Surrogate-model predictions

I4/mcm Nb5Ge3(101) on P21/c MoO2(10-1) by ML-predicted r2SCAN+rVV10 => interface separation energy 2.96 J m⁻²
P63/mmc ZrNi3(10-11) on Pm-3m NdCd(100) by ML-predicted r2SCAN+rVV10 => interface separation energy 3.74 J m⁻²
Bi2Al4O9 (010) covered by orthorhombic perovskite BaTiO3 (010) by ML-predicted r2SCAN+rVV10 => interface separation energy 0.66 J m⁻²
hexagonal MoS2 (0001) covered by TaNi2 (112) by ML-predicted r2SCAN+rVV10 (remark: this method failed a lab check: work of separation) => interface separation energy 1.45 J m⁻²
Fm-3m HfB12(110) on Fm-3m Pt(111) by ML-predicted r2SCAN+rVV10 => interface separation energy 5.05 J m⁻²
P63/mmc ZrNi3(10-11) on P63/mmc Ru(10-10) by ML-predicted r2SCAN+rVV10 => interface separation energy 4.99 J m⁻²
Cr2O3 (01-12) covered by trigonal SiO2 (10-10) by ML-predicted r2SCAN+rVV10 => interface separation energy 3.57 J m⁻²
CuAu (101)/Mo-ended CuAl2-type Mo2B (001) interface by ML-predicted r2SCAN+rVV10 (remark: this method has passed no lab check, and failed one on pairs that react) => work of interfacial separation per unit area 3.83 J m⁻²